# Approximate values from a learned model for materials that may not exist (not calculations)

ML-r²SCAN+U run on KAs3(SeO4)2(OH)6 (P212121) finished: vib. free energy (100 K) = 124.1 meV per atom
ML-r²SCAN+rVV10 run on Ba2Cs2Se6 (P21/c) finished: vib. free energy (100 K) = 6.8 meV per atom